# Properties predicted by machine learning for possibly hypothetical materials (not simulated directly)

Formula & Theory & Remark & E_c − E_F at the interface [eV] \\
\hline
CoSn2 on InP(001) & ML-r2SCAN with HSE06 band edges & this method failed a lab check & 0.38 \\
HfRh3 on β-Ga2O3(001) & ML-r2SCAN with HSE06 band edges & this method failed a lab check & 0.24 \\
ZnTe(110)/PdZn interface & ML-r2SCAN with HSE06 band edges & this method failed a lab check & 1.12 \\
4H-SiC(000-1)/MoIr3 interface & ML-r2SCAN with HSE06 band edges & this method failed a lab check & 1.06 \\
Si(111)/Hf5Si3 interface, with segregated Cl & ML-r2SCAN with HSE06 band edges & this method failed a lab check & 0.44 \\
Mo2C on Si(001), with segregated Sn & ML-r2SCAN with HSE06 band edges & this method failed a lab check & 0.48 \\
Nb5Te4 on ZnO(0001) & ML-r2SCAN with HSE06 band edges & this method failed a lab check & -0.73 \\
RhGe on AlN(10-10) & ML-r2SCAN with HSE06 band edges & this method failed a lab check & 2.83 \\
c-BN(110)/Co2P interface & ML-r2SCAN with HSE06 band edges & this method failed a lab check & 3.05 \\
β-Ga2O3(100)/V3Si interface & ML-r2SCAN with HSE06 band edges & this method failed a lab check & 0.22 \\
H-terminated diamond(111)/ZrNi interface & ML-r2SCAN with HSE06 band edges & this method failed a lab check & 4.06 \\
Ga2AsSb(001)/NbAl3 interface & ML-r2SCAN with HSE06 band edges & this method failed a lab check & 0.04 \\
BAs(001)/RhSb interface & ML-r2SCAN with HSE06 band edges & this method failed a lab check & 1.45 \\
AlSb(110)/Hf2Pd interface & ML-r2SCAN with HSE06 band edges & this method failed a lab check & 0.78 \\
ZnO(000-1)/MoIr interface & ML-r2SCAN with HSE06 band edges & this method failed a lab check & 0.06 \\
V3Ir on CdS(10-10) & ML-r2SCAN with HSE06 band edges & this method failed a lab check & 0.11 \\
Si(100)/Au3Cu interface, with segregated Ga & ML-r2SCAN with HSE06 band edges & this method failed a lab check & 0.64 \\
Ge(110)/Yb interface & ML-r2SCAN with HSE06 band edges & this method failed a lab check & 0.60 \\
AlGaSb2(001)/YC2 interface & ML-r2SCAN with HSE06 band edges & this method failed a lab check & 0.29 \\
Hf2Pd on AlGaAs2(110) & ML-r2SCAN with HSE06 band edges & this method failed a lab check & 0.69 \\
Cd2SeTe(110)/Y5Si3 interface & ML-r2SCAN with HSE06 band edges & this method failed a lab check & -0.35 \\
α-Ga2O3(11-20)/MgEr interface & ML-r2SCAN with HSE06 band edges & this method failed a lab check; 4f levels left out & 0.16 \\
LaH2 on Si(110) & ML-r2SCAN with HSE06 band edges & this method failed a lab check & 0.33 \\
diamond(100)/FeGe interface & ML-r2SCAN with HSE06 band edges & this method failed a lab check & 4.32 \\
GaSb(110)/TaGe2 interface & ML-r2SCAN with HSE06 band edges & this method failed a lab check & 0.35 \\
β-Ga2O3(-201)/Hf2Ga interface & ML-r2SCAN with HSE06 band edges & this method failed a lab check & -0.28 \\
InAlP2(110)/TiCr2 interface & ML-r2SCAN with HSE06 band edges & this method failed a lab check & 0.92 \\
AlN(0001)/Nb3Au2 interface & ML-r2SCAN with HSE06 band edges & this method failed a lab check & 2.51 \\
TiPt3 on β-Ga2O3(-201) & ML-r2SCAN with HSE06 band edges & this method failed a lab check & 0.25 \\
ScNiGa2 on Si(110), with segregated Mg & ML-r2SCAN with HSE06 band edges & this method failed a lab check & 0.33 \\
InAs(100)/V3Rh interface & ML-r2SCAN with HSE06 band edges & this method failed a lab check & -0.30 \\
AlN(000-1)/Pt5Ga3 interface & ML-r2SCAN with HSE06 band edges & this method failed a lab check & 2.98 \\